{"compound": "Cs3Sb3SeO7F4", "space_group": "Ama2", "method": "ML-HSE06", "estimated band gap [eV]": 4.24}
{"compound": "Ni2Rh", "space_group": "Immm", "system": "(013)-oriented surface", "method": "ML-r²SCAN", "surface energy [J/m²]": 2.14}